Calculated results with some random noise added

bixbyite In2O3, diffusing Ti interstitials carrying total charge +4 | approximate HSE06 (remark: In r2SCAN a form with the displaced host atom further from the guest, or the host further rearranged, lies up to 0.2 eV below the lowest compact form) | migration barrier (in all three dimensions): 0.62 eV